Estimated by a model fitted to DFT

When ScB12(111) [Fm-3m] deposited on K3Sb(0001) [P6_3/mmc] is calculated with estimated r²SCAN+rVV10 (remark: this method failed a lab check: work of separation), the work of separation is 1.09 J/m².

We ran estimated r²SCAN+rVV10 on TiN(100) [Fm-3m] deposited on TaN(10-11) [P-6m2] and found that its work of separation is 2.98 J/m².

We ran estimated r²SCAN+rVV10 on NbTe2(10-1) [C2/m] deposited on PdSi(011) [Pnma] and found that its work of separation is 0.74 J/m².

We ran estimated r²SCAN+rVV10 on Bi(01-15) [R-3m] deposited on RbPrSe2(10-11) [R-3m] (remark: this method failed a lab check: work of separation) and found that its work of separation is 0.41 J/m².

We ran estimated r²SCAN+rVV10 on Pd4Se(001) [P-42_1c] deposited on Zr2InN(0001) [P6_3/mmc] and found that its work of separation is 4.84 J/m².

We ran estimated r²SCAN+rVV10 on BaO(100) [Fm-3m] deposited on AgLaOS(001) [P4/nmm] and found that its work of separation is 1.47 J/m².

When Pd2Si(0001) [P-62m] deposited on SrHg(111) [Pm-3m] is calculated with estimated r²SCAN+rVV10, the work of separation is 1.95 J/m².

When P63/mmc PtSn(10-10) on P6222 TaGe2(10-11) is calculated with estimated r²SCAN+rVV10, the work of separation is 1.89 J/m².

When LiPb(11-20) [R-3m] deposited on TiC(100) [Fm-3m] is calculated with estimated r²SCAN+rVV10, the work of separation is 1.26 J/m².

When GeSe(001) [Pnma] deposited on SiGe(110) [F-43m] is calculated with estimated r²SCAN+rVV10, the work of separation is 1.27 J/m².

When PtSe2(0001) [P-3m1] deposited on YH2(111) [Fm-3m] is calculated with estimated r²SCAN+rVV10, the work of separation is 1.7 J/m².

We ran estimated r²SCAN+rVV10 on I-42m Cu2ZnSiTe4(001) on R-3m KSmS2(10-14) and found that its work of separation is 0.56 J/m².